Within ML-r2SCAN+rVV10, the neutral point defect V_As in CsAsS [R-3, No. 148] (under arsenic-rich conditions) is found to have a defect formation enthalpy ΔHf of 1.33 eV.
Within ML-r2SCAN+rVV10, Li3InGa2Se6 [I-4, No. 82] is found to have a lattice contribution to the thermal conductivity at 300 K (directional average, single isotope per element, r2SCAN + BTE) of 6.2 W/mK.
Within ML-r2SCAN, Cr28Ti7B65 glass (at.%) (remark: a learned potential made the glass) is found to have a formation energy relative to the pure elements of -0.14 eV per atom.
Within ML-r2SCAN+rVV10, ML BiOI/Hf (0001) is found to have an unrelaxed work of separation W_sep of 1.00 J/m².
Sc3Mg10N2 [R-3m] was studied in ML-r2SCAN, where its intrinsic resistivity at 300 K equals 15.1 μΩ·cm.
SrLaAgSe3 [C2/m, No. 12] was studied in ML-r2SCAN+rVV10, where its average electron effective mass equals 0.44 m₀.
the Sr5CrIn2 (321) surface [I4/mcm, No. 140] was studied in ML-r2SCAN, where its γ_surf equals 0.54 J/m².
Cu2MgSiTe4 [I-4, No. 82] was studied in ML-r2SCAN+rVV10, where its bulk modulus B0 equals 55 GPa.
Within ML-HSE06 with spin–orbit coupling, the In0.625Al0.1875Ga0.1875As/In0.3125Al0.6875As0.75P0.25 heterojunction, pseudomorphic on InP(001) (remark: this method failed a lab check) is found to have a ΔEc (In0.3125Al0.6875As0.75P0.25 relative to In0.625Al0.1875Ga0.1875As) of 0.64 eV.
Within ML-r2SCAN, ThTiPd4O12 [P-31m, No. 162] is found to have a lattice contribution to the thermal conductivity at 300 K (directional average, single isotope per element, r2SCAN + BTE) of 12.8 W/mK.
Within ML-HSE06, SiO2–Sc2O3–MgO glass (72.9 mol% SiO2, 10.5 mol% Sc2O3, 16.6 mol% MgO) (remark: a learned potential made the glass) is found to have a predicted bandgap energy with band tails included of 5.63 eV.
The point defect Hf_W in W2O3(PO4)2 [Pnma, No. 62] was studied in ML-HSE06 (remark: further charges may be stable), where its acceptor level (-/0) above Ev equals 2.01 eV.
a Cu (001)/YSi (111) stack was studied in ML-r2SCAN+rVV10 (remark: this method failed a lab check), where its reversible work per unit area to separate the interface into two free surfaces equals 2.58 J/m².
Within ML-r2SCAN, a solid solution of fluorine in palladium at a temperature of 650 K is found to have a Gibbs energy of GB segregation of -0.69 eV.
TiMoGe2 [Pbam, No. 55] was studied in ML-r2SCAN, where its enthalpy of formation equals -0.35 eV per atom.
Within ML-r2SCAN+rVV10, a Li (110)/InTaO4 (−111) stack (remark: this method failed a lab check) is found to have a reversible work per unit area to separate the interface into two free surfaces of 2.05 J/m².
Cl on Se's site in Ta2Pd3Se8 [Pbam] was studied in ML-DD-RSH-CAM (remark: further charges may be stable), where its donor level (0/+) above Ev equals 0.86 eV.
the VGe2–GaAs (100) interface was studied in ML-r2SCAN, where its interfacial energy σ equals 1.12 J/m².
Within ML-r2SCAN+rVV10, Tl2PdSb2Se5 [C2/c] (temperature: 300) is found to have a lattice contribution to the thermal conductivity at 300 K (directional average, single isotope per element, r2SCAN + BTE) of 0.50 W/mK.
the YGa–CdSe (000-1) interface was studied in ML-r2SCAN, where its interfacial energy σ equals -1.59 J/m².
the NaSbO3/KSb0.5Ta0.5O3 heterojunction, pseudomorphic on SrTiO3(001) was studied in an ML model of a dielectric-dependent hybrid with spin–orbit coupling (remark: this method failed a lab check), where its ΔEc (KTa0.5Sb0.5O3 relative to NaSbO3) equals 2.30 eV.
Within ML-r2SCAN, Sr2Li3Zn47 [Pm, No. 6] is found to have a bulk modulus B0 of 78 GPa.
Within ML-r2SCAN, the Ga3Zr6Mo4 (0001) surface [P63/mmc, No. 194] is found to have an E_vac − EF of 3.65 eV.
amorphous Fe39Co17Ta26B18 was studied in ML-r2SCAN (remark: a learned potential made the glass), where its formation energy relative to the pure elements equals 0.00 eV per atom.